Surrogate-model predictions

formula  functional  remark  interface separation energy [J/m2]
hexagonal AuSn (101̄1) on trigonal BaMg₂Sb₂ (0001)  surrogate r2SCAN+rVV10  this method failed a lab check: work of separation  1.17
P63/mmc CuScO2(10-10) on I-42d AgInSe2(103)  surrogate r2SCAN+rVV10  -  0.78
orthorhombic IrSi (101) on hexagonal ScB₂ (101̄1)  surrogate r2SCAN+rVV10  -  3.44
P-3m1 Ag2BaS2(10-11) on Pmc21 AlInN2(010) [wurtzite (10-10)]  surrogate r2SCAN+rVV10  -  1.06
tetragonal CoSn₂ (101) on hexagonal YCu₅ (101̄0)  surrogate r2SCAN+rVV10  -  2.3
hexagonal Co (0001) on cubic ScAl₃ (100)  surrogate r2SCAN+rVV10  -  3.81
Pmmn RuB2(110) on P-6m2 NbN(10-12)  surrogate r2SCAN+rVV10  -  4.27
trigonal TiSe₂ (0001) on cubic PbS (100)  surrogate r2SCAN+rVV10  this method failed a lab check: work of separation  0.42
cubic HfRu (111) on cubic SrPd₂ (100)  surrogate r2SCAN+rVV10  -  3.04
hcp Lu (0001) on orthorhombic BaH₂ (001)  surrogate r2SCAN+rVV10  this method failed a lab check: work of separation  1.4
orthorhombic W₂C (101) on tetragonal HfO₂ (101)  surrogate r2SCAN+rVV10  this method failed a lab check: work of separation  2.19
Cmcm YGe(001) on Fm-3m SrF2(110)  surrogate r2SCAN+rVV10  this method failed a lab check: work of separation  0.96